Q: What does ML-r2SCAN give for the aluminum antimonide (001)–tantalum carbide interface?
A: The interface energy is 1.60 J/m².

Q: What does ML-r2SCAN give for the InGaP2(001)–vanadium interface?
A: The interface energy is -0.53 J/m².

Q: What does ML-r2SCAN give for the silicon(111)–V2Ga5 interface, with In segregated at the interface?
A: The interface energy is 1.13 J/m².

Q: What does ML-r2SCAN give for the aluminum antimonide (110)–pentatitanium trisilicide interface?
A: The interface energy is 1.15 J/m².

Task: estimate the ML-r2SCAN result for the InGaAs2(001)–Hf2Au interface.
Answer: interface energy 0.15 J/m²

Q: What does ML-r2SCAN give for the silicon(110)–VPd3 interface, with C segregated at the interface?
A: The interface energy is -0.38 J/m².

Q: What does ML-r2SCAN give for the SiGe(110)–LaZn4 interface?
A: The interface energy is 0.38 J/m².

Q: What does ML-r2SCAN give for the silicon(111)–scandium monogermanide interface, with Er segregated at the interface?
A: The interface energy is 0.06 J/m².

Q: What does ML-r2SCAN give for the beryllium telluride (001)–Ti2Ga interface?
A: The interface energy is 0.70 J/m².

Task: estimate the ML-r2SCAN result for the germanium(110)–RhPb2 interface.
Answer: interface energy 0.43 J/m²

Task: estimate the ML-r2SCAN result for the O-terminated diamond(111)–titanium silicon carbide interface.
Answer: interface energy -6.82 J/m²

Task: estimate the ML-r2SCAN result for the boron arsenide (110)–zirconium digermanide interface.
Answer: interface energy 0.82 J/m²

Q: What does ML-r2SCAN give for the gallium nitride (10-10)–PtIn2 interface?
A: The interface energy is 1.82 J/m².

Q: What does ML-r2SCAN give for the InGaP2(001)–Hf3Rh5 interface?
A: The interface energy is 0.51 J/m².

Task: estimate the ML-r2SCAN result for the InGaAs2(001)–Hf5Si3 interface.
Answer: interface energy 0.15 J/m²

Q: What does ML-r2SCAN give for the AlGaSb2(110)–titanium interface?
A: The interface energy is -0.04 J/m².

Q: What does ML-r2SCAN give for the aluminum arsenide (110)–NbPt2 interface?
A: The interface energy is 0.83 J/m².

Q: What does ML-r2SCAN give for the c-BN(110)–platinum dialuminide interface?
A: The interface energy is 3.51 J/m².

Q: What does ML-r2SCAN give for TiSi on AlN(000-1)?
A: The interface energy is 2.26 J/m².

Q: What does ML-r2SCAN give for the Cd2SeTe(001)–V3Sn interface?
A: The interface energy is 0.71 J/m².

Q: What does ML-r2SCAN give for Mo2C on CdZnTe2(001)?
A: The interface energy is 1.69 J/m².

Q: What does ML-r2SCAN give for Ti3Au on InAlAs2(001)?
A: The interface energy is 0.12 J/m².

Task: estimate the ML-r2SCAN result for the c-BN(110)–tungsten carbide interface.
Answer: interface energy 4.81 J/m²

Task: estimate the ML-r2SCAN result for the AlGaN2(0001)–TiAl2 interface.
Answer: interface energy 0.22 J/m²

Task: estimate the ML-r2SCAN result for the gallium antimonide (110)–divanadium hydride interface.
Answer: interface energy 0.97 J/m²

Q: What does ML-r2SCAN give for the cadmium telluride (110)–YNi interface?
A: The interface energy is -0.73 J/m².

Q: What does ML-r2SCAN give for the O-terminated diamond(100)–nickel monophosphide interface?
A: The interface energy is -0.90 J/m².

Q: What does ML-r2SCAN give for the gallium phosphide (110)–HfNi2Si2 interface?
A: The interface energy is 1.07 J/m².

Task: estimate the ML-r2SCAN result for the InGaAs2(001)–TaCr2 interface.
Answer: interface energy 0.87 J/m²

Q: What does ML-r2SCAN give for Ir2P on ZnTe(001)?
A: The interface energy is 1.04 J/m².

Q: What does ML-r2SCAN give for the cadmium sulfide (10-10)–titanium digermanide interface?
A: The interface energy is 0.44 J/m².

Q: What does ML-r2SCAN give for the gallium antimonide (100)–titanium interface?
A: The interface energy is -0.17 J/m².